Surrogate-model predictions

According to ML-predicted HSE, the N$_{\mathrm{F}}$–O$_{\mathrm{F}}$ pair in cubic CaF$_2$ in Fm$\bar{3}$m, #225 has a binding energy (positive if they attract) (Fermi level at the conduction band's bottom) of -0.9 eV.

According to ML-HSE, the C$_{\mathrm{Ga}}$–Hf$_{\mathrm{Ga}}$ pair in hexagonal GaN has a binding energy (positive if they attract) (Fermi level at the conduction band's bottom) of 0.73 eV.